Properties predicted by machine learning (not calculations):

ZnO (10-10) with a Ni2Ge overlayer
functional: ML-r²SCAN
interface energy: 1.4 J/m²

AlN (0001) with a La3In overlayer
functional: ML-r²SCAN
interface energy: 1.1 J/m²

AlN (0001) with a Nb3Ir overlayer
functional: ML-r²SCAN
interface energy: 2.5 J/m²

WGe2 on AlAs(110)
functional: ML-r²SCAN
interface energy: 1.4 J/m²

PtSn on GaN(0001)
functional: ML-r²SCAN
interface energy: 1.6 J/m²

BeTe (001) with a BaSi6 overlayer
functional: ML-r²SCAN
interface energy: -0.8 J/m²

Ti2Pd3 on AlP(110)
functional: ML-r²SCAN
interface energy: 0.5 J/m²

4H-SiC (0001) with a NbRh3 overlayer
functional: ML-r²SCAN
interface energy: 0.7 J/m²

MoIr on ZnO(0001)
functional: ML-r²SCAN
interface energy: 2.1 J/m²

O-terminated diamond (110) with a RhO2 overlayer
functional: ML-r²SCAN
interface energy: 0.2 J/m²

InGaP2 (110) with a PdZn overlayer
functional: ML-r²SCAN
interface energy: 0.8 J/m²

BaSi on InAlP2(001)
functional: ML-r²SCAN
interface energy: -0.6 J/m²

Si (001) with a NbCr2 overlayer
functional: ML-r²SCAN
interface energy: 0.5 J/m²

GaN (000-1) with an Au5Sn overlayer
functional: ML-r²SCAN
interface energy: 0.8 J/m²

Si (111) with a Nb3Pt overlayer, with Te segregation
functional: ML-r²SCAN
interface energy: 0.5 J/m²

Si (111) with an AuSb2 overlayer, with Ga segregation
functional: ML-r²SCAN
interface energy: 0.5 J/m²